Surrogate-model predictions for materials that may not exist (not simulated directly)

ML-RPBE gives the (110) surface of Mo$_8$GeSi$_{15}$ (P4mm) an E$_{ads}$(H) from RPBE of -0.19 eV. ML-r2SCAN+rVV10 gives amorphous Si75Al19Fe6 oxide (remark: a learned potential made the glass) a modulus of elasticity in tension of 72 GPa. ML-r2SCAN gives glassy (Nb$_2$O$_5$)$_{0.565}$(Al$_2$O$_3$)$_{0.287}$(TiO$_2$)$_{0.148}$ (remark: a learned potential made the glass) a low-frequency dielectric constant of 17.4. ML-RPBE gives a (11-1) slab of La2NiRuO6 (Cm, #8) an E$_{ads}$(H) from RPBE of -0.73 eV. ML-HSE06 predicts that the (11$\bar{1}$) surface of Ba$_3$Si$_2$Sb$_4$ (C2/c) (from the bulk band edges) has an ionisation energy of 3.68 eV. ML-r2SCAN+rVV10 predicts that C$_6$H$_4$O$_2$NI (P2$_1$) (remark: without LO-TO splitting) has a maximum zone-center phonon frequency (no LO-TO splitting) of 3121 cm⁻¹. ML-r2SCAN predicts that Sm$_3$MgCuB$_{12}$Rh$_{12}$ (P$\bar{3}$m1) has a modulus of rigidity of 90 GPa. ML-r2SCAN+rVV10 gives a neutral S vacancy defect in FrNa$_2$BS$_3$ (Pmmn) (sulfur-rich environment) an E$_{form}$ of 3.96 eV. ML-r2SCAN with HSE06 band edges predicts that a LaSi$_2$/Ge(111) Schottky contact (remark: this method failed a lab check) has a Schottky barrier to the conduction band of 0.47 eV. ML-r2SCAN predicts that LuMgRu$_2$ (Fm$\bar{3}$m) has a predicted band gap E$_g$ of 0.00 eV. ML-r2SCAN+rVV10 on a learned potential's paths predicts that Cu vacancy hopping in BaCuScTe$_2$Se (Cmcm) (ion charge: 1, path: the easiest) has a migration barrier of 1.09 eV. ML-HSE06 gives Ba$_6$ZnSi$_2$P$_6$ (P2$_1$/c) a CBM effective mass of 0.68 m_e. ML-r2SCAN predicts that Lu$_2$Nb$_6$InSi$_3$C (Immm) has a room-temperature resistivity of 68 uOhm cm. ML-r2SCAN predicts that ScMgO (Cmce) has a modulus of rigidity of 34.2 GPa. ML-r2SCAN predicts that the (001) surface of SrCu$_2$Se$_2$ (Pnma) has an ionisation energy of 3.88 eV. ML-r2SCAN with HSE06 band edges gives a Zn-on-N antisite in BaSr$_7$Zn$_4$N$_8$ (P2$_1$) (remark: further charges may be stable) a charge-state transition level (+1/0) referenced to the VBM of 1.36 eV. ML-r2SCAN predicts that the H_S + S_H antisite pair in C$_{17}$H$_{15}$N$_3$S$_2$ (P$\bar{1}$) (charge: 0) has a total energy change on exchanging the positions of two nearby atoms of 0.84 eV. ML-r2SCAN+rVV10 predicts that the interface between W(110) and N-terminated Ta$_2$N(11$\bar{2}$1) (remark: this method failed a lab check) has a work of separation W$_{sep}$ of 3.94 J/m². ML-HSE06 predicts that PbCaO$_3$ (R3c) has a predicted band gap E$_g$ of 2.19 eV. ML-r2SCAN predicts that a La/CdS(0001) Schottky contact has an interfacial energy of -4.89 J/m². ML-RPBE predicts that the (001) surface of Ca$_5$C$_4$S (Cm) has an E$_{ads}$(H) from RPBE of -0.55 eV. ML-r2SCAN gives ScZnPd (Cmcm) a predicted band gap E$_g$ of 0.00 eV. ML-r2SCAN gives Fr2Zr(BO3)2 (R-3m) a CBM effective mass of 0.81 m_e. ML-r2SCAN predicts that Ba$_7$La$_2$O$_{12}$ (Iba2) has an α$_V$/3 at 300 K of 12.8 ppm/K. ML-r2SCAN+U and HSE06 gives FeSO$_4$ (Pnma) an ε$_∞$ of 2.83. ML-r2SCAN gives the (11$\bar{2}$1) surface of TiIrIn (P$\bar{6}$2m) an adsorption energy of COOH calculated with the r²SCAN functional of -1.98 eV. ML-r2SCAN predicts that Li2ZnS2 (P3m1) has a r2SCAN high-frequency relative permittivity of 4.67. ML-r2SCAN+rVV10 predicts that glassy (ZnO)$_{0.795}$(In$_2$O$_3$)$_{0.108}$(Al$_2$O$_3$)$_{0.096}$ (remark: a learned potential made the glass) has an E$_{form}$ of -1.88 eV per atom. ML-r2SCAN gives a Sn/BP(110) Schottky contact an interfacial energy of 1.40 J/m². ML-r2SCAN gives Y$_2$Ni$_4$InAs$_3$ (P$\bar{4}$m2) a free-carrier plasma frequency of 3.84 eV. ML-r2SCAN+rVV10 predicts that the VS$_2$/ML MoSe$_2$ junction has a work of adhesion W$_{adh}$ for rigid separation of 0.35 J/m². ML-r2SCAN+rVV10 predicts that CsGeIBr$_2$ (P4/mmm) has a predicted band gap E$_g$ of 0.35 eV.